# Neural-network predictions for possibly hypothetical materials (not first-principles results)

[ML-r²SCAN] amorphous SiO2/HfO2 with a mixed-oxide dipole layer (50% Nb, 50% W) (remark: a learned potential made the glass; this method failed a lab check; the HfO2 is largely crystalline): threshold voltage shift ΔVth = -0.215 V
[ML-HSE06] Li10PbGe2O10 in No. 160: estimated Eg = 4.54 eV
[ML-r2SCAN+rVV10] La3SbI3 in No. 214: bulk elastic modulus = 31.1 GPa
[ML-r2SCAN+rVV10] copper(001)/BaO-terminated barium titanate (001) stack (remark: this method failed a lab check): work of separation (WoS) = 0.60 J m⁻²
[ML-r2SCAN+rVV10] (PH4)2TiF6 in No. 164: me* = 23.5 m₀
[ML-r²SCAN] GaGeS in R-3m, neutral S vacancy, S-rich: defect formation energy = 3.41 eV
[ML-r²SCAN] K2Ca(CO3)2 in No. 166: formation enthalpy = -2.18 eV/atom
[ML-r2SCAN+rVV10] Li2MgAs2 in No. 186: bulk elastic modulus = 44.8 GPa
[ML-r²SCAN] Ca2Ti3Al3Co3As6Rh11 in No. 123: bulk elastic modulus = 156 GPa
[ML-r2SCAN and r2SCAN+rVV10] Ga12AsP3Se6S18 in No. 2: static k value = 8.8
[ML-HSE06] Rb2K3TcO6 in No. 12: estimated Eg = 2.84 eV
[ML-r2SCAN with HSE06's shift] amorphous 29.9La2O3–50.7BaO–19.4Bi2O3 (mol%) (remark: a learned potential made the glass; this method failed a lab check): estimated optical band gap (Tauc) = 3.38 eV
[ML-r²SCAN] Sc2In3 in No. 43, neutral Sc monovacancy, μ_Sc at the Sc-rich limit: defect formation energy = 1.70 eV
[ML-r2SCAN+rVV10] bismuth(0001)/tin dioxide (100) stack (remark: this method failed a lab check): work of separation (WoS) = 0.46 J m⁻²
[ML-r²SCAN] Ti3Pd5 on SiGe(110): interfacial energy per unit area (γ_int) = 0.04 J m⁻²
[ML-r²SCAN] Sr15Ca4La2Y3 in C2/c: formation enthalpy = 0.06 eV/atom
[ML-r2SCAN+rVV10] AlTlSnTeRh3O2 in Cmmm, (221) surface: work function φ = 4.48 eV
[ML-r2SCAN+rVV10] tetragonal tin(110)/rhombohedral Sb2TeSe2(0001) junction (remark: this method failed a lab check): work of interfacial separation = 0.40 J m⁻²
[ML-r2SCAN+rVV10] molybdenum(110)/graphite-structured carbon(0001) stack (remark: this method failed a lab check): work of separation (WoS) = 1.10 J m⁻²
[ML-r²SCAN] HfSc–alumina interface, with 2 O/nm² at the interface (remark: a learned potential made the glass): unrelaxed work of separation = 3.91 J m⁻²
[ML-r²SCAN] Sc2AlBO6 in No. 162: isotropic average of the lattice thermal conductivity tensor at 300 K without isotopic disorder (phonon Boltzmann equation, r2SCAN meta-GGA) = 14.3 W/mK
[ML-HSE06+D3] MoP2 in P63/mmc: static k value = 19.5
[ML-r²SCAN] Y2Ru2Zn in No. 127: formation enthalpy = -0.27 eV/atom
[ML-r2SCAN+rVV10] AgMg(110) on Ti-ended Ti5Si3(0001) (Mn5Si3 structure) (remark: this method failed a lab check): work of separation (WoS) = 2.19 J m⁻²